Within ML-r2SCAN+rVV10, V(110) on Nb2O5(111) (B-type pentoxide structure) (remark: this method failed a lab check) is found to have an ideal work of separation of 3.24 J/m².

Within ML-r2SCAN+rVV10, CuAu(101) in contact with B-terminated ReB2(0001) (remark: this method failed a lab check) is found to have an ideal work of separation of 2.07 J/m².

Within ML-r2SCAN+rVV10, Pb(001) on MoO2(100) (tugarinovite structure) (remark: this method failed a lab check) is found to have an ideal work of separation of 0.68 J/m².

CuPd(110) in contact with TiSi-terminated Ti5Si3(0001) was studied in ML-r2SCAN+rVV10 (remark: this method failed a lab check), where its ideal work of separation equals 3.87 J/m².

Within ML-r2SCAN+rVV10, Cr(110) in contact with Pt-terminated PtCoO2(0001) (remark: this method failed a lab check) is found to have an ideal work of separation of 5.97 J/m².

Within ML-r2SCAN+rVV10, Pt(001) in contact with C-terminated Ti3AlC(111) (remark: this method failed a lab check) is found to have an ideal work of separation of 5.45 J/m².

Within ML-r2SCAN+rVV10, Tl(0001) in contact with Sr2TiO4(001) (remark: this method failed a lab check) is found to have an ideal work of separation of 0.56 J/m².

Cd(0001) in contact with LaOBr(001) was studied in ML-r2SCAN+rVV10 (remark: this method failed a lab check), where its ideal work of separation equals 0.27 J/m².

Within ML-r2SCAN+rVV10, Nb(110) in contact with Ni2Si(100) (remark: this method failed a lab check) is found to have an ideal work of separation of 4.33 J/m².

Within ML-r2SCAN+rVV10, Ir(001) in contact with Al-terminated Ti3AlC2(0001) (remark: this method failed a lab check) is found to have an ideal work of separation of 5.40 J/m².

Within ML-r2SCAN+rVV10, Pb(111) in contact with Ta-terminated ε-TaN-structured TaN(0001) (remark: this method failed a lab check) is found to have an ideal work of separation of 3.08 J/m².

Ca(001) on Al-ended AlB2(0001) (aluminium diboride structure) was studied in ML-r2SCAN+rVV10 (remark: this method failed a lab check), where its ideal work of separation equals 2.04 J/m².

CoAl(110) on CaO(001) (rock salt structure) was studied in ML-r2SCAN+rVV10 (remark: this method failed a lab check), where its ideal work of separation equals 0.88 J/m².

Ga(010) in contact with NbB(010) was studied in ML-r2SCAN+rVV10 (remark: this method failed a lab check), where its ideal work of separation equals 3.49 J/m².

Within ML-r2SCAN+rVV10, Ru(0001) on NaTaO3(010) (orthorhombic perovskite structure) (remark: this method failed a lab check) is found to have an ideal work of separation of 0.74 J/m².

Ce(111) on Si-ended La2SiO5(010) (X1 oxyorthosilicate structure) was studied in ML-r2SCAN+rVV10 (remark: this method failed a lab check), where its ideal work of separation equals 1.31 J/m².

Within ML-r2SCAN+rVV10, Y(0001) in contact with α-silicon nitride-structured Si3N4(10−10) (remark: this method failed a lab check) is found to have an ideal work of separation of 3.51 J/m².

RuAl(110) in contact with VSi2(11−21) was studied in ML-r2SCAN+rVV10 (remark: this method failed a lab check), where its ideal work of separation equals 4.10 J/m².

Within ML-r2SCAN+rVV10, CuZn(110) in contact with SnO2-terminated BaSnO3(001) (remark: this method failed a lab check) is found to have an ideal work of separation of 1.49 J/m².

Within ML-r2SCAN+rVV10, Pb(111) on TaC(001) (rock salt structure) (remark: this method failed a lab check) is found to have an ideal work of separation of 1.03 J/m².

Within ML-r2SCAN+rVV10, Sn(100) in contact with MoO3(100) (remark: this method failed a lab check) is found to have an ideal work of separation of 0.57 J/m².

Ag(001) in contact with InTaO4(010) was studied in ML-r2SCAN+rVV10 (remark: this method failed a lab check), where its ideal work of separation equals 1.02 J/m².

Within ML-r2SCAN+rVV10, Li(110) in contact with rutile-structured GeO2(110) (remark: this method failed a lab check) is found to have an ideal work of separation of 2.65 J/m².

Within ML-r2SCAN+rVV10, Rh(111) in contact with Ni2Si(100) (remark: this method failed a lab check) is found to have an ideal work of separation of 4.24 J/m².